We used a machine-learned model to estimate what the named method would give for every value below; these are not calculations or measurements. Some random noise has been added.

Using ML-estimated HSE06, we find that the neutral-pair binding energy for an extra Na atom between lattice sites with the O vacancy as its nearest neighbour in Al2O3 (R-3c) is 1.68 eV.
For the Ni(111)/Hf-ended orthorhombic perovskite-type SrHfO3(010) stack with Zr at 0.55 monolayer coverage between the layers (remark: this method failed a lab check: a work of adhesion's change between two substrates), ML-estimated r2SCAN+rVV10 gives the relaxed separation work (lower of the values for leaving the impurity on the film or on the substrate) as about 2.3 J/m2.
Checked the ML-estimated HSE06 binding energy (neutral pair relative to its separate neutral parts, positive if bound) for the nearest-neighbour configuration of the O-on-Ge substitution and substitutional Mn on the Ge site in SiGe and got about 1.12 eV.
The ML-estimated HSE06 functional places the neutral-pair binding energy for one Br atom in place of a host Ge atom paired with an empty Si lattice site at nearest-neighbour distance in SiGe at 3.0 eV.
The short answer is that the ML-estimated r2SCAN work of separation for Sn(100) on B-ended aluminium diboride-type ZrB2(0001) with a sheet density of 5.3e14 Mg atoms per cm² between them (remark: not checked against measurements) is 1.1 J/m2.
Result for the GdSi/SiGe(110) heterointerface hosting interstitial Fe (remark: an idealized interface), ML-estimated r2SCAN level, bulk-to-interface segregation energy: about -2.92 eV.
The short answer is that the ML-estimated r2SCAN interface segregation energy for the NbGe2 (CrSi2 type)/Si(111) heterointerface hosting As on a host lattice site (remark: an idealized interface) is -0.8 eV.
ML-estimated r2SCAN | a film of Tl(0001) on rhombohedral MoB2-type MoB2(01-12) with Zr at an areal density of 11.6 nm^-2 at the interface (remark: not checked against measurements) | relaxed work of separation | 1.71 J/m2
We consider a pair of adjacent defects in ZnSe (F-43m) comprising a single Ni interstitial and an interstitial Hf atom, for which the ML-estimated HSE06 complex binding energy (sum of the two neutral formation energies minus that of the neutral pair) is 1.0 eV.
We report the ML-estimated r2SCAN relaxed separation work (lower of the values for leaving the impurity on the film or on the substrate) for In(101) on MoSi-ended A15-type Mo3Si(001) with B at an areal density of 2.5 nm^-2 between them (remark: not checked against measurements) as 1.71 J/m².
Q: What is the ML-estimated r2SCAN dopant segregation energy for an extra C atom between lattice sites located at the SiGe(001)/amorphous Ti0.8B0.2O1.63N0.18 boundary (remark: an idealized interface; a learned potential made the glass)? A: about -0.70 eV.
Evaluating the neutral-pair binding energy (positive when the pair is more stable than its separate neutral parts) for SiGe, ordered as zinc blende (the real alloy is random) with substitutional Pt on the Ge site sitting right next to an extra Al atom between lattice sites with ML-estimated HSE06 gives 2.52 eV.
For the 1NN complex of Mn at a site normally held by Ge with Zr at an interstitial site in rutile GeO2, the pair stabilization energy (energy saved by combining two neutral defects into a neutral complex) at the ML-estimated HSE06 level of theory is about 4.5 eV.
Modelling the Au interstitial at the interface that Ge(001) forms with Tl (remark: an idealized interface) with ML-estimated r2SCAN, one finds that the energy of segregation (dopant at the optimal interface site minus dopant in the semiconductor) is -2.7 eV.
Q: What is the ML-estimated HSE06 pair stabilization energy (energy saved by combining two neutral defects into a neutral complex) for wurtzite BeO with the W_i defect sitting right next to substitutional As on the O site? A: about 6.5 eV.
